compound  space group  method  R at λ = 450 nm [%]
tetragonal Rh₉AlNb₂  P4/mmm  ML-r2SCAN  67
orthorhombic ordered AuIn₁.₅Ga₄.₅  Immm  ML-r2SCAN  81
tetragonal CuIr₃Sr₂Sb₄  P-4m2  ML-r2SCAN  34
orthorhombic TiLaF  Cmcm  ML-r2SCAN  47
ScHfGa6  P4/mmm  ML-r2SCAN  64
rhombohedral Ir₂NiBa  R3m  ML-r2SCAN  50
tetragonal Cr₄AlMg₄Sr₄Si₃  P-4m2  ML-r2SCAN  46
orthorhombic AuCr₂BiO₈  Cmmm  ML-r²SCAN+U  23
hexagonal PtCrZr₂  P6₃mc  ML-r2SCAN  52
monoclinic Rh₁₂Pt₂Ni₅Co₅  C2/m  ML-r2SCAN  69
trigonal CrHfAs₂  P-3m1  ML-r2SCAN  40
Y3ScNi8  P2  ML-r2SCAN  56
La6YZn5NiBi2  P63/mmc  ML-r2SCAN  50
tetragonal AlGa₂MgNb  I-4m2  ML-r2SCAN  50
hexagonal Ni₃Cu₆Nb₂Mg₁₂  P-6  ML-r2SCAN  63
tetragonal Ir₃Ta₂Cr  P4/mmm  ML-r2SCAN  57
rhombohedral Pt₄RhFe₄B  R-3  ML-r2SCAN  57
tetragonal PtNi₄Y₂Ge₃  P-4m2  ML-r2SCAN  45
Ca8Y6Cu10Sn  Pmm2  ML-r2SCAN  48
cubic Sn₂MgCaRa₂As₂  Pn-3m  ML-r2SCAN  38
orthorhombic Pt₂Mg₄Ca  Cmmm  ML-r2SCAN  58
NbCuPdSn  P63mc  ML-r2SCAN  49
SrRuAs  P-62m  ML-r2SCAN  41
rhombohedral GaAg₃Sr₄  R-3m  ML-r2SCAN  44